{"compound": "Sc3Ni4", "space_group": "P3", "method": "ML-r2SCAN", "theoretical density [g/cm³]": 5.8}
{"compound": "ScSnTaO6", "space_group": "P42nm", "method": "ML-r²SCAN shifted to the HSE06 gap", "RI (long-wavelength limit)": 2.0}
{"compound": "monoclinic Cs3RbCu2As2", "space_group": "Pm", "method": "ML-r²SCAN+SOC", "energy separation of the spin-split conduction bands [meV]": 0}
{"compound": "monoclinic SnSeS", "space_group": "P21/c", "method": "ML-r²SCAN+rVV10", "estimated hydrostatic deformation potential of the lowest direct gap (dE/d ln V) [eV]": 1.9}
{"compound": "Mg6AgGa2", "space_group": "C2/m", "method": "ML-r2SCAN", "unscreened Drude ħω_p [eV]": 6.6}
{"compound": "tetragonal TiV5Ag2", "space_group": "P-4m2", "method": "ML-r2SCAN", "net magnetic moment μ [Bohr magnetons per atom]": 0.00}
{"compound": "rhombohedral AcHBrCl", "space_group": "R3m", "method": "ML-r²SCAN+rVV10", "E(VB) − E(VB−1) [eV]": 0.47}
{"compound": "tetragonal Co2PdPt3", "space_group": "P4/mmm", "method": "ML-r2SCAN", "absolute spin polarisation at the Fermi level [%]": 46}